Machine-learning estimates, not calculations

When Pn-3m SiC2N4(111) on Cmcm InI(001) is calculated with ML-estimated r2SCAN+rVV10, the work per unit area to separate the interface into two free surfaces is 0.6 J/m^2.

We ran ML-estimated r2SCAN+rVV10 on I4/mcm Ta2Si(101) on Pm-3m MgPd(111) and found that its work per unit area to separate the interface into two free surfaces is 3.5 J/m^2.

We ran ML-estimated r2SCAN+rVV10 on NbRh3(111) covered by ScPd3(111) and found that its work per unit area to separate the interface into two free surfaces is 4.7 J/m^2.

We ran ML-estimated r2SCAN+rVV10 on Pm-3m TiRe(100) on I4/mcm Ba3SiO5(001) (remark: this method failed a lab check: work of separation) and found that its work per unit area to separate the interface into two free surfaces is 1.6 J/m^2.

When Fm-3m PtIn2(111) on Fd-3m ZrMo2(100) is calculated with ML-estimated r2SCAN+rVV10, the work per unit area to separate the interface into two free surfaces is 3.1 J/m^2.

When Sn2S3(001) covered by CuPN2(100) is calculated with ML-estimated r2SCAN+rVV10, the work per unit area to separate the interface into two free surfaces is 1 J/m^2.

We ran ML-estimated r2SCAN+rVV10 on Hf(10-10) covered by Mo3Ga(100) and found that its work per unit area to separate the interface into two free surfaces is 5 J/m^2.

When Im-3m Na(100) on Fd-3m YNi2(110) is calculated with ML-estimated r2SCAN+rVV10, the work per unit area to separate the interface into two free surfaces is 1.2 J/m^2.

When Y-terminated YB2(11−21) covered by Sb(0001) is calculated with ML-estimated r2SCAN+rVV10 (remark: this method has passed no lab check, and failed one on pairs that react), the reversible work per unit area to separate the interface into two free surfaces is 1.4 J/m^2.

We ran ML-estimated r2SCAN+rVV10 on BaS3(101) covered by Co2AlSi2(0001) (remark: this method failed a lab check: work of separation) and found that its work per unit area to separate the interface into two free surfaces is 1.1 J/m^2.

We ran ML-estimated r2SCAN+rVV10 on Sr3V2O8(0001) covered by InF3(01-12) and found that its work per unit area to separate the interface into two free surfaces is 0.7 J/m^2.

We ran ML-estimated r2SCAN+rVV10 on tetragonal PbTiO3(100) covered by Ag5SbS4(010) and found that its work per unit area to separate the interface into two free surfaces is 0.6 J/m^2.

We ran ML-estimated r2SCAN+rVV10 on C2/m Ni3Sn4(001) on R-3m KPrS2(10-14) (remark: this method failed a lab check: work of separation) and found that its work per unit area to separate the interface into two free surfaces is 0.7 J/m^2.

When Mo5Ge3(110) covered by YZn(111) is calculated with ML-estimated r2SCAN+rVV10, the work per unit area to separate the interface into two free surfaces is 2.9 J/m^2.

We ran ML-estimated r2SCAN+rVV10 on Y-terminated YB2(0001) covered by CoAl(110) (remark: this method has passed no lab check, and failed one on pairs that react) and found that its reversible work per unit area to separate the interface into two free surfaces is 3.1 J/m^2.

We ran ML-estimated r2SCAN+rVV10 on YPtSb(110) covered by ScNi2(100) (remark: this method failed a lab check: work of separation) and found that its work per unit area to separate the interface into two free surfaces is 2.5 J/m^2.